Values estimated by a neural network (not simulated directly).

## SnTeS (P3m1)
ML-r²SCAN+rVV10 results
predicted volume deformation potential of the minimum direct band gap: 0.72 eV

## CeZrGe3 (I4mm)
ML-r2SCAN results
spin polarization of the current: -24 %

## Bi2CuAlSe5 (Cmc21)
ML-r²SCAN shifted to the HSE06 gap results
optical absorption coefficient for vertical transitions at a wavelength of 589 nm: 9.8 per μm

## Ti3Al(0001) with a HfTe2(0001) overlayer
ML-r²SCAN+rVV10 results
contact potential difference Φ(HfTe2) − Φ(Ti3Al): 0.48 eV

## C13H12Cl3N3Zn (P-1)
ML-r²SCAN+rVV10 results
hydrostatic pressure coefficient of the energy gap: -90 meV/GPa

## Ca3VZnF12 (Pca21)
ML-r²SCAN+U results
upper limit of the phonon spectrum: 658 cm^-1

## BaCa3La4Sb3N3 (P4/mmm)
ML-r²SCAN+rVV10 results
hyperbolic window width: 0.000 eV

## amorphous Y60Nb26Ba14 oxide
ML-r²SCAN+rVV10 results
remark: a learned potential made the glass
average nearest-neighbor bond length: 2.310 Å